Estimates for ideal, clean interfaces

Compound	Method	Remark	Interfacial work of separation [J/m²]
La(001)/CaWO4(001)	ML-predicted r2SCAN+rVV10	this method failed a lab check: a work of adhesion's change between two substrates	1.17
Pm-3n V3Ge(110) deposited on P4/mmm MnPt(101)	ML-predicted r2SCAN+rVV10	-	4.31
I4/mmm ZrH2(101) on I4/mcm V5Si3(101)	ML-predicted r2SCAN+rVV10	-	2.84
P6/mmm NbB2(11-20) deposited on P6/mmm VB2(10-11)	ML-predicted r2SCAN+rVV10	-	3.56